# Estimates from a network trained on simulations for real and hypothetical materials (not first-principles results)

When an As vacancy (V_As) in Mg3Si7As3P3 (C2, no. 5) is calculated with ML-HSE (remark: further charges may be stable), the transition level above valence band (0/-1) is 1.0 eV. We ran ML-HSE on Be2TeO (Cm, no. 8) and found that its electronic permittivity is 5.4. When Cs2TlIrCl6 (Fm-3m) (at 300 K) is calculated with ML-r²SCAN+rVV10, the isotopically pure lattice thermal conductivity is 0.5 W/(m K). We ran ML-r²SCAN+rVV10 on WBr2Cl2O (I4) (at 300 K) and found that its isotopically pure lattice thermal conductivity is 1.9 W/(m K). When RuReSiO8 (C2221, no. 20) is calculated with ML-r²SCAN, the shear modulus is 33 GPa. We ran ML-r²SCAN on amorphous Sr44Sb32Y24 oxynitride with 17% N (remark: a learned potential made the glass) and found that its formation energy is -2.5 eV/atom. We ran ML-HSE on SrPtNaSb2 (I4mm, no. 107) and found that its predicted band gap is 0.0 eV. We ran ML-r²SCAN on LaMn2FeGe4 (P63mc, no. 186) and found that its resistivity at 300 K is 100 μΩ cm. When sodium in aluminum at 850 K is calculated with ML-r²SCAN, the free energy of segregation to grain boundaries is -0.8 eV. We ran ML-HSE06+SOC on the junction between AlSb and Al0.625Ga0.375As0.125Sb0.875 (substrate: InP(110)) (remark: this method failed a lab check) and found that its hole barrier from the first layer into the second is -0.1 eV. When Th9O10Te8 (I4/mmm) is calculated with ML-r²SCAN+rVV10, the bulk modulus is 79 GPa. When CaFeNiAs2 (I-4m2, no. 119) is calculated with ML-r²SCAN, the plasma frequency is 2.3 eV. We ran ML-PBEsol+SOC on GaSb2 (R-3m, no. 166) and found that its resistivity at 300 K is 38 μΩ cm. When a substitutional O impurity at the P site (O_P) in Sr3Si8P14 (P21/c, no. 14) (at the allowed chemical potentials that minimize its formation energy) is calculated with ML-r²SCAN with HSE06 band edges (remark: further charges may be stable), the formation energy with Fermi level in mid gap is 1.8 eV. When a dilute Mn dopant in Bi (R-3m, no. 166) is calculated with ML-r²SCAN+rVV10, the heat of solution from its element is 1.0 eV. When interstitial Ag in AgGaS2 (I-42d) is calculated with ML-r²SCAN with HSE06 band edges (remark: further charges may be stable), the transition level above valence band (+1/0) is 2.2 eV. We ran ML-r²SCAN+rVV10 with HSE06 band edges on 1L-InSe in contact with Bi (0001) (remark: this method failed a lab check) and found that its electron barrier is 0.3 eV. When ferroelectric orthorhombic ZrO2 (100) contacted by hexagonal Ho (10-11) is calculated with ML-r²SCAN+rVV10 with HSE06 band edges (remark: this method failed a lab check; 4f levels left out), the electron barrier is 0.9 eV. We ran ML-r²SCAN+rVV10 on melt-quenched amorphous SiGeON (34.7 at.% Si, 1.1 at.% Ge, 49.4 at.% O and 14.8 at.% N) (remark: a learned potential made the glass) and found that its formation energy is -2.4 eV/atom. When P3B4Br5 (P1) is calculated with ML-r²SCAN+rVV10, the bulk modulus is 16 GPa. We ran ML-r²SCAN+rVV10 on CrGa4RhSe6 (C2/m) and found that its formation energy is -0.6 eV per atom. When the junction between Al0.8125Ga0.1875P and In0.0625Al0.8125Ga0.125As0.1875P0.8125 (substrate: Si0.25Ge0.75(001)) is calculated with ML-HSE06+SOC (remark: this method failed a lab check), the hole barrier from the first layer into the second is -0.1 eV. When ordered Sb3Te4.5Se1.5As (Pm, no. 6) is calculated with ML-r²SCAN, the electronic permittivity is 25. When Pr on Ca's site in CaGa2O4 (Pna21) is calculated with ML-r²SCAN with HSE06 band edges (remark: further charges may be stable; 4f levels left out), the transition level above valence band (+1/0) is 4.8 eV.